Machine-learning estimates, not calculations

c-Si, Pd on the Si sublattice immediately neighbouring the N interstitial by surrogate HSE06 => binding energy (positive if they attract) (Fermi level at the valence band's top) 0.87 eV
zinc-blende GaAs, Be_i defect directly beside an interstitial Cu atom by ML-HSE06 => binding energy associated with Be_i(0) + Cu_i(+1) → Be_i–Cu_i(+1) 0.79 eV
α-quartz GeO2, first-neighbour pair formed by N on the O sublattice and Mg substituting for Ge by ML-predicted HSE06 => complex binding energy for total charge -3 -1.98 eV
m-ZrO2, nearest-neighbor pair of an extra, interstitial lithium atom and a F_O substitution by ML-HSE06 => charge-conserving binding energy for F_O(+1) + Li_i(0) → F_O–Li_i(+1) 0.11 eV
hexagonal La2O3 (P-3m1), interstitial Co next to interstitial Cr by ML-HSE06 => binding energy of the pair in charge state +4 -0.28 eV
w-AlN, complex of Fe replacing an Al atom and substitutional Ta on the Al sublattice by ML-estimated HSE06 => binding energy (attraction positive) for Fe_Al(-1) + Ta_Al(+2) → Fe_Al–Ta_Al(+1) 1.45 eV
rutile SnO2 (P42/mnm), Ba on the Sn sublattice paired with the Ni_i defect at nearest-neighbour distance by surrogate HSE06 => charge-neutral pair binding energy 4.48 eV
zinc-blende CdTe, interstitial C next to interstitial H by estimated HSE06 => binding energy (positive if they attract) (Fermi level at mid-gap) 0.98 eV
wurtzite GaN (P63mc), nearest-neighbor pair of interstitial N and Br on the N site by ML-HSE06 => binding energy (positive if they attract) (Br_N(+2) + N_i(+1) → Br_N–N_i(+3)) -2.31 eV
alpha-quartz SiO2 (P3221), Al_Si-N_i pair by estimated HSE06 => pair binding energy at total charge -2 -1.11 eV
cuprite Cu2O, N on O's site next to P on Cu's site by surrogate HSE06 => binding energy associated with N_O(-1) + P_Cu(+2) → N_O–P_Cu(+1) 2.1 eV
4H-SiC (P63mc), substitutional Bi on the Si sublattice next to C on the Si site by estimated HSE06 => charge-neutral pair binding energy 0.53 eV
α-SnO (P4/nmm), complex of the Cu_Sn substitutional defect and the Na-on-Sn substitution at nearest-neighbour separation by ML-predicted HSE06 => binding energy at E_F = the conduction band's bottom -0.11 eV
β-Si3N4 (P63/m), 1NN complex of S on the N sublattice with S occupying one N site by ML-estimated HSE06 => binding energy of the 0 complex 1.17 eV
HfZrO4 (Pc), first-neighbour pair formed by substitutional Sc on the Zr site and the Hf monovacancy, an ordered alloy by ML-HSE06 => binding energy (attraction positive) for Sc_Zr(-1) + v_Hf(-4) → Sc_Zr–v_Hf(-5) -0.49 eV
o-HfO2 (Pca21), single Fe atom replacing Hf directly beside one O atom in an interstitial position by surrogate HSE06 => neutral-state association energy 0.52 eV
tetragonal SrTiO3, nearest-neighbour pair of a single Zr atom replacing Ti and an interstitial H atom by ML-estimated HSE06 => binding energy (attraction positive) for Zr_Ti(0) + H_i(+1) → Zr_Ti–H_i(+1) -0.17 eV
C-type Y2O3, In_Y-Y_i complex by surrogate HSE06 => fixed-charge binding energy for In_Y(0) + Y_i(+3) → In_Y–Y_i(+3) 0.56 eV
CuAu-I ordered InGaAs2 (P-4m2), B on Ga's site next to interstitial Li, an ordered alloy by ML-HSE06 => binding energy of the neutral pair -0.11 eV
fluorite CeO2, first-neighbour pair formed by Cd at a site normally held by Ce and Si occupying one Ce site by estimated HSE06 => equilibrium binding energy at mid-gap 0.46 eV
alpha-Al2O3, Re atom occupying an Al site beside Cl replacing an O atom by ML-HSE06 => binding energy (Fermi level at mid-gap) -0.2 eV
wurtzite BeO (P63mc), Cu at an interstitial site immediately neighbouring substitutional Ga on the O site by ML-HSE06 => stabilization energy of the pair in Ga_O(0) + Cu_i(+1) → Ga_O–Cu_i(+1) 1.97 eV
zinc-blende GaSb, extra Li atom between lattice sites with one As atom in place of a host Ga atom as its nearest neighbour by ML-predicted HSE06 => binding energy in the neutral charge state 0.28 eV
wurtzite ZnO, vacancy left by a missing Zn atom and I at a site normally held by O side by side by estimated HSE06 => fixed-charge binding energy (q = +1) 3.47 eV
SiGe, ordered as zinc blende (the real alloy is random), carbon substituting for silicon next to platinum substituting for germanium by estimated HSE06 => energy lowering upon pairing, C_Si(0) + Pt_Ge(0) → C_Si–Pt_Ge(0) 0.51 eV
sinoite (Si2N2O), C on N's site next to Sb on Si's site by ML-HSE06 => binding energy with pair and constituents neutral 3.53 eV
InGaZnO4 (P2/m), Si on the Ga site beside Na on the Zn site, an ordered alloy by ML-estimated HSE06 => binding energy at E_F = the valence band's top 0.17 eV
2H-WS2 (P63/mmc), extra K atom between lattice sites immediately neighbouring O at a site normally held by S by estimated HSE06 => complex binding energy, O_S(0) + K_i(+1) → O_S–K_i(+1) 0.14 eV
beta-Ga2O3, Fe on Ga's site next to interstitial Cl by ML-predicted HSE06 => binding energy (positive if they attract) (between neutral defects) 0.41 eV
diamond, complex of substitutional O on the C sublattice and a Cu atom at an interstitial site by ML-HSE06 => association energy for O_C(0) + Cu_i(+1) → O_C–Cu_i(+1) 1.99 eV
bulk hexagonal BN, C-on-N substitution and a single P atom replacing N side by side by ML-estimated HSE06 => binding energy with pair and constituents neutral 0.25 eV
zinc-blende BAs, F occupying one As site adjacent to interstitial C by ML-predicted HSE06 => complex binding energy, F_As(+1) + C_i(0) → F_As–C_i(+1) 2.17 eV